CuMg (space group C2/m), Cu migration by the vacancy mechanism, path: the easiest | ML-r2SCAN on a learned potential's paths | diffusion energy barrier 0.82 eV
BiNb6Sc5Zr5N8 (space group #5) | ML-r2SCAN | plasma frequency ωp 2.47 eV
Sr5Te4Se (space group #71) | ML-HSE06 | ε∞ 5.16
Y4C5(010)/Lu(0001) | ML-r2SCAN+rVV10 (remark: this method failed a lab check) | work of separation (WoS) 2.85 J m⁻²
CuAsS2 (space group #62) | ML-r2SCAN+rVV10 | bulk modulus B 58 GPa
monolayer GeSe on Ru(10-11) | ML-r2SCAN+rVV10 with HSE06 band edges (remark: this method failed a lab check) | electron Schottky barrier 0.75 eV
a-In5Ge50Sb45 | ML-r2SCAN with HSE06's shift (remark: a learned potential made the glass; this method failed a lab check) | predicted band gap energy by the Tauc method 0.27 eV
Bi5Sn2Ca4 (space group #10) | ML-r2SCAN+rVV10 | ΔHf -0.61 eV/atom
C18H16N4As2 (space group #14) | ML-HSE06+D3 | predicted band gap 3.47 eV
LiInBr4 (space group P-42c), (100) surface, from the bulk band edges | ML-HSE06 | E_vac − E_VBM 8.15 eV
PrH2(111)/cubic HfO2(111) | ML-r2SCAN+rVV10 (remark: this method failed a lab check) | work of separation (WoS) 1.20 J m⁻²
ZnAlZrCa (space group #216) | ML-r2SCAN | plasma frequency ωp 3.68 eV